Crystal & Space group & Case & Functional & Remark & Result \\
\hline
bilayer CrGeTe3 & - & - & ML-r2SCAN+rVV10 & this method failed a lab check & reversible work of separation per unit interface area 0.286 J m-2 \\
BaPdTeO$_{6}$ & No. 163 & - & ML-r2SCAN+rVV10 & - & K$_{0}$ 108 GPa \\
U$_{2}$Co$_{2}$B & No. 127 & - & ML-r2SCAN & - & estimated energy band gap 0.00 eV \\
Ge$_{3}$SSe$_{2}$ & No. 156 & Sb$_\text{Ge}$ defect & ML-r2SCAN+rVV10 with HSE06 band edges & further charges may be stable & (-1/0) charge transition level above the VBM 0.43 eV \\
NaGaTe2 & I-42d & substitutional Br on the Te site (Br_{Te}), in the growth environment that most promotes this defect & ML-r2SCAN+rVV10 with HSE06 band edges & further charges may be stable & formation energy ΔE$_{f}$ with the Fermi level at the center of the bandgap 1.24 eV \\
ML TiS$_{3}$ supported on Zn(10$\bar{1}$0) & - & - & ML-r2SCAN+rVV10 & - & unrelaxed work of separation W$_{sep}$ 0.45 J m-2 \\
Cu contact on β-Ga$_{2}$O$_{3}$(001) & - & - & ML-r2SCAN with HSE06 band edges & this method failed a lab check & n-type SBH 1.26 eV \\
Mg$_{4}$PtGa & No. 97 & - & ML-r2SCAN & - & plasma frequency 5.51 eV \\